Surrogate-model predictions

Q: What does ML-r2SCAN+rVV10 give for the orthorhombic Ca$_{3}$AsN(100)/cubic LiZnN(110) interface?
A: The work of separation is 1.4 J/m².

Task: estimate the ML-r2SCAN+rVV10 result for the cubic Cs$_{2}$PbCl$_{6}$(111)/trigonal HfS$_{2}$(0001) interface.
Answer: work of separation 0.22 J/m²

Q: What does ML-r2SCAN+rVV10 give for the hexagonal ThIr$_{5}$(10$\bar{1}$0)/orthorhombic InPO$_{4}$(010) interface (remark: this method failed a lab check: work of separation)?
A: The work of separation is 2.38 J/m².

Q: What does ML-r2SCAN+rVV10 give for La(001) deposited on ilmenite-structured MgTiO$_{3}$(10$\bar{1}$4) (remark: this method failed a lab check: a work of adhesion's change between two substrates)?
A: The work of separation is 1.22 J/m².

Q: What does ML-r2SCAN+rVV10 give for Fm-3m NdSb(100) on Fm-3m Rh2P(100)?
A: The work of separation is 2.86 J/m².

Q: What does ML-r2SCAN+rVV10 give for Pt(001) deposited on N-terminated antiperovskite-structured Ti$_{3}$AlN(001) (remark: this method has passed no lab check, and failed one on pairs that react)?
A: The work of separation is 4.75 J/m².

Task: estimate the ML-r2SCAN+rVV10 result for the cubic ZrB$_{12}$(100)/cubic Nb$_{3}$Au(100) interface.
Answer: work of separation 5.46 J/m²

Task: estimate the ML-r2SCAN+rVV10 result for Mg(0001) deposited on bismite-structured Bi$_{2}$O$_{3}$($\bar{1}$01) (remark: this method failed a lab check: a work of adhesion's change between two substrates).
Answer: work of separation 1.1 J/m²

Task: estimate the ML-r2SCAN+rVV10 result for the trigonal CaMg$_{2}$Bi$_{2}$(0001)/orthorhombic SrSnO$_{3}$(010) interface.
Answer: work of separation 2.05 J/m²

Task: estimate the ML-r2SCAN+rVV10 result for Pm-3n Cr3Si(100) on I4/mmm Ba4As2O(001) (remark: this method failed a lab check: work of separation).
Answer: work of separation 1.52 J/m²

Q: What does ML-r2SCAN+rVV10 give for the rhombohedral MoS$_{2}$(0001)/orthorhombic SrSnO$_{3}$(001) interface?
A: The work of separation is 0.42 J/m².

Task: estimate the ML-r2SCAN+rVV10 result for the orthorhombic Cr$_{3}$C$_{2}$(001)/tetragonal HfSiS(001) interface.
Answer: work of separation 2.17 J/m²

Q: What does ML-r2SCAN+rVV10 give for the tetragonal Ba$_{4}$Sb$_{2}$O(001)/monoclinic Y$_{2}$MoO$_{6}$(100) interface?
A: The work of separation is 1.09 J/m².

Task: estimate the ML-r2SCAN+rVV10 result for the rhombohedral KSmS$_{2}$(0001)/orthorhombic KAuO$_{2}$(011) interface.
Answer: work of separation 0.36 J/m²

Q: What does ML-r2SCAN+rVV10 give for the tetragonal CoPt(100)/cubic RbCaF$_{3}$(110) interface (remark: this method failed a lab check: work of separation)?
A: The work of separation is 0.88 J/m².

Q: What does ML-r2SCAN+rVV10 give for the cubic Ca(110)/hexagonal MoTe$_{2}$(0001) interface (remark: this method failed a lab check: work of separation)?
A: The work of separation is 0.87 J/m².